Estimates, from a fitted model

# ML-estimated band gap [electron volts]; ML-estimated formation enthalpy [eV/at.]
CdSiSb₂ | 0.99 -0.03
K₃Co₂PO₆ | 3.20 -2.04
Si0.61Ge0.39Ru | 0.24 -0.54
MnO₃Y₀.₀₃Sc₀.₉₇ | 1.40 -2.97
GaAs₀.₉Bi₀.₁ | 0.82 -0.36
P₂S₃ | 3.11 -0.25
NaInHgTe₃ (sodium indium mercury telluride) | 1.29 -0.50
GeNb₄O₈ | 0.58 -2.51
ScCl₀.₃I₂.₇O₉ | 4.59 -0.96
GeSSe | 2.55 -0.40
Li₀.₁₃Zn₀.₉Ge₁.₁Ga₀.₈₇N₃ | 3.13 -0.49
CuScF₄ (copper scandium fluoride) | 4.46 -3.25
Ni₂GeSe₄ (Fd3̄m) | 0.63 -0.37
CsAl₅S₆ (cesium aluminum sulfide) | 3.17 -1.30
Zn₃(SbS₄)₂ | 2.16 -0.55
Rb₂CoSe₂ (rubidium cobalt selenide) | 2.06 -1.00
La₃AlS₆ (lanthanum aluminum sulfide) | 2.84 -2.21
Al2Fe0.75Ag0.25S4 | 1.75 -1.14
ScTa₀.₆Sb₁.₄NO₅ | 2.93 -2.22
Ti0.28Si0.72N | 2.11 -1.25
Ga2FeS3.1Se0.9 | 1.74 -0.82
Li₄Ni₂BiSeCl₉ | 2.11 -1.37
Te₃NiSeSb₂ | 0.24 -0.20
In₀.₁₈Ga₁.₈₂MgSe₄ (indium gallium magnesium selenide) | 2.80 -0.95
InAlSe₃ (indium aluminum selenide) | 2.33 -0.89
Ba₀.₉₆Sr₀.₀₄HfN₂ (barium strontium hafnium nitride) | 2.14 -1.52
BaCeCuSe₃ (barium cerium copper selenide) | 1.71 -1.81
BiHSe | 0.75 -0.10
AgH (silver hydride) (Fm3̄m) | 2.00 0.19
AgSbSe1.9Te0.1 (Fm-3m) | 0.68 -0.21
H₁.₉Zn₀.₁ | 10.30 0.11
BaCu₄Se₃ (barium copper selenide) | 1.22 -0.69